Learned estimates of DFT results for materials that may not exist

Within ML-r2SCAN+rVV10, PO2 (P-1) (at 300 K) is found to have a lattice thermal conductivity in 100 nm grains of 3.38 W/(m K). Within ML-r2SCAN+rVV10, Sr3CaY3LuS10 (Cmmm) (at 300 K) is found to have a lattice thermal conductivity in 100 nm grains of 2.51 W/(m K). Within ML-r2SCAN+U, AgFe(SeO4)2 (C2/m) (at 300 K) is found to have a lattice thermal conductivity in 100 nm grains of 1.12 W/(m K). LiBiO3 (R-3) (at 300 K) was studied in ML-r2SCAN, where its lattice thermal conductivity in 100 nm grains equals 2.86 W/(m K).